Estimates, from a fitted model

Columns: ML-estimated band-gap energy [eV]; ML-estimated formation enthalpy [eV/atom]; ML-estimated bulk modulus K [GPa]; ML-estimated Debye temperature [K]; ML-estimated Young's modulus [gigapascals]
Zn1.96Mn0.04GeO4: 4.51, -1.92, 120, 368, 86
Cu6O5Cl2: 1.55, -0.78, 65, 285, 66
VK(IO4)2: 2.50, -1.13, 29, 253, 43.8
Rb2Mo3S3O16: 3.00, -1.77, 26, 271, 42.3
Tl2SnHgSe4: 1.11, -0.37, 25, 133, 31.4
P1.5Sb0.5O3: 4.02, -1.86, 20, 271, 34.6
MgH2Ge2O3.6S0.4: 3.81, -1.50, 32, 328, 47.7
Bi1.64Sb0.36Te3: 0.15, -0.15, 37, 161, 49.1